{"compound": "CuCa₂BO₆", "space_group": "P2₁/m", "method": "ML-r2SCAN+U shifted to the HSE06 gap", "refractive-index anisotropy at 589 nm": 1.23}
{"compound": "YTaON2", "space_group": "P1", "method": "ML-r2SCAN shifted to the HSE06 gap", "refractive-index anisotropy at 589 nm": 0.28}
{"compound": "Pb₈H₃₆N₄O₁₆P₄", "space_group": "P-1", "method": "ML-r2SCAN+rVV10 shifted to the HSE06 gap", "refractive-index anisotropy at 589 nm": 0.049}
{"compound": "Fe₄Ge₃O₉F₆", "space_group": "Cmcm", "method": "ML-r2SCAN shifted to the HSE06 gap", "refractive-index anisotropy at 589 nm": 0.107}
{"compound": "SrY2Se4", "space_group": "Cmcm", "method": "ML-r2SCAN+rVV10 shifted to the HSE06 gap", "refractive-index anisotropy at 589 nm": 0.067}
{"compound": "FeNO₄", "space_group": "I4₁md", "method": "ML-r2SCAN+U shifted to the HSE06 gap", "refractive-index anisotropy at 589 nm": 0.137}
{"compound": "Ti₃WP₆O₂₄", "space_group": "R3", "method": "ML-r2SCAN+U shifted to the HSE06 gap", "refractive-index anisotropy at 589 nm": 0.0118}
{"compound": "FeAl₃Sr₂F₁₅", "space_group": "P2₁/m", "method": "ML-r2SCAN shifted to the HSE06 gap", "refractive-index anisotropy at 589 nm": 0.0078}
{"compound": "SnPbAu₂K₄", "space_group": "Amm2", "method": "ML-r2SCAN shifted to the HSE06 gap", "refractive-index anisotropy at 589 nm": 1.87}
{"compound": "C₃H₆N₂O", "space_group": "I4₁/a", "method": "ML-r2SCAN shifted to the HSE06 gap + SOC", "refractive-index anisotropy at 589 nm": 0.106}
{"compound": "Ca2BaPoO6", "space_group": "P21/c", "method": "ML-r2SCAN+U shifted to the HSE06 gap", "refractive-index anisotropy at 589 nm": 0.035}
{"compound": "La2Hf2O5Te2", "space_group": "I4/mmm", "method": "ML-r2SCAN+rVV10 shifted to the HSE06 gap", "refractive-index anisotropy at 589 nm": 0.088}
{"compound": "Nb₂TaMg₂O₈", "space_group": "P-1", "method": "ML-r2SCAN shifted to the HSE06 gap", "refractive-index anisotropy at 589 nm": 1.14}
{"compound": "LaSeO₃Cl", "space_group": "Pnma", "method": "ML-r2SCAN shifted to the HSE06 gap + SOC", "refractive-index anisotropy at 589 nm": 0.102}
{"compound": "VAc₂ZnO₆", "space_group": "P1", "method": "ML-r2SCAN+U shifted to the HSE06 gap", "refractive-index anisotropy at 589 nm": 0.101}
{"compound": "PtK₂NaO₄", "space_group": "I-4m2", "method": "ML-r2SCAN shifted to the HSE06 gap", "refractive-index anisotropy at 589 nm": 1.16}
{"compound": "Cd3(SbO4)2", "space_group": "P21212", "method": "ML-r2SCAN shifted to the HSE06 gap", "refractive-index anisotropy at 589 nm": 0.0200}
{"compound": "Sr2Hf3O8", "space_group": "C2/m", "method": "ML-r2SCAN shifted to the HSE06 gap", "refractive-index anisotropy at 589 nm": 0.073}
{"compound": "TlNa₅S₄", "space_group": "P2₁/m", "method": "ML-r2SCAN shifted to the HSE06 gap", "refractive-index anisotropy at 589 nm": 0.069}
{"compound": "Gd2O2S", "space_group": "P63/mmc", "method": "ML-r2SCAN shifted to the HSE06 gap", "refractive-index anisotropy at 589 nm": 0.0176}
{"compound": "Li3Mg2CoO6", "space_group": "C2/m", "method": "ML-r2SCAN shifted to the HSE06 gap", "refractive-index anisotropy at 589 nm": 0.46}
{"compound": "Ta2Co2InSb", "space_group": "I-42d", "method": "ML-r2SCAN shifted to the HSE06 gap", "refractive-index anisotropy at 589 nm": 0.070}
{"compound": "GaInCa₂O₅", "space_group": "Ima2", "method": "ML-r2SCAN shifted to the HSE06 gap", "refractive-index anisotropy at 589 nm": 0.028}
{"compound": "CNS₃IAuF₆", "space_group": "P-1", "method": "ML-r2SCAN+rVV10 shifted to the HSE06 gap", "refractive-index anisotropy at 589 nm": 1.46}